Note: every value here is a machine-learned estimate of the named method's result; none was calculated or measured. Some random noise has been added.

Q: What is the ML-HSE06 interstitial trapping energy for an interstitial B atom added to a cluster of four Al substituted next to a vacancy in Si (remark: all defects neutral)? A: 3.7 eV.
The entry for Si (Fd-3m) with one Li atom in place of a host Si atom sitting right next to a single Al atom replacing Si records the ML-HSE06 complex binding energy (sum of the two neutral formation energies minus that of the neutral pair) as about 1.3 eV.
For the Y(0001)-on-β-YF3-type YF3(010) interface carrying 12.7 C atoms per square nanometre (remark: this method failed a lab check: a work of adhesion's change between two substrates), we find the ML-r2SCAN+rVV10 impurity-modified work of separation to be 1.19 J/m2.
ML-r2SCAN predicts the segregation energy per atom (most stable interface position minus a position inside the semiconductor) for one Pd atom in an interstitial position at the amorphous Y0.8Sr0.2O1.4/Si(001) interface (remark: an idealized interface; a learned potential made the glass) to be about -0.1 eV.
Note on Sn(100)/anti-anatase-type Mo2N(100) with 2.0 atoms/nm² of Mg between film and substrate (remark: not checked against measurements): relaxed separation work with ML-r2SCAN is about 1.8 J/m².
Modelling the Ti_i defect at the buried interface of YGa6-covered Si(001) (remark: an idealized interface) with ML-r2SCAN, one finds that the segregation energy (minimum dopant energy over interface sites minus its energy within the semiconductor) is about -0.6 eV.
ML-HSE06 predicts the defect-pair binding energy for the nearest-neighbour pair of substitutional Na on the Si site and a substitutional Ru atom in silicon (remark: all defects neutral) to be 1.5 eV.
The ML-r2SCAN data give the relaxed work of separation (impurity left on the energetically preferred surface) for Tl(0001) on ζ-Fe2N-type W2C(111) with a sheet density of 1.1e15 F atoms per cm² between them (remark: not checked against measurements) as 0.8 J/m2.
System: Ca at a site normally held by Mo as a nearest neighbour of P on the S sublattice in monolayer MoS2; functional: ML-HSE06; binding energy (drop in energy from two distant neutral defects to one neutral pair): 0.5 eV.
We consider a complex of Sc at an interstitial site and Zr occupying one Cd site at nearest-neighbour separation in zinc-blende CdTe, for which the ML-HSE06 pair binding energy (energy of the isolated neutral defects minus that of the neutral pair) is about 0.4 eV.
The short answer is that the ML-r2SCAN segregation energy (minimum dopant energy over interface sites minus its energy within the semiconductor) for a single Ti interstitial at the plane of contact between PdAs2 and Si(001) (remark: an idealized interface) is about -2.1 eV.
The ML-r2SCAN result for the interfacial segregation energy (energy at the preferred interface site, taking the semiconductor interior as zero) of the Zn_i defect located at the Si(111)/NbGe2 (CrSi2 type) boundary (remark: an idealized interface) is -2.3 eV.
Property: film-substrate work of separation (including relaxation, with the impurity remaining on the surface where it is more stable); system: Ni(111) in contact with SnO2(110) (rutile structure) across an interface containing a sheet density of 4.7e14 H atoms per cm² (remark: this method failed a lab check: a work of adhesion's change between two substrates); ML-r2SCAN+rVV10 value: 1.4 J/m2.
The ML-r2SCAN value of the interface segregation energy for Ag at an interstitial site in the interfacial region of MgGa2/Si(111) (remark: an idealized interface) is -2.96 eV.
